According to ML-r2SCAN+rVV10, (NO)(PF₆) (R3) has a CBM effective mass of 18 m_0.
According to ML-r²SCAN, AlSiBOxNy glass (Al:Si:B = 48:32:20, O:N = 94:6) (remark: a learned potential made the glass) has a low-frequency dielectric constant of 5.9.
According to an ML model of the study of a defect (r2SCAN, against HSE06's band edges), the O interstitial in Bi₂Se₃ (Fddd) (remark: further charges may be stable) has a defect formation energy at mid-gap under the most favorable growth conditions of 1.1 eV.
According to ML-r²SCAN, AcMg₂TiBO₇ (P2₁/c) has an average lattice thermal conductivity κ_L at 300 K without isotope scattering (Boltzmann transport equation, r2SCAN) of 2.8 W/(m·K).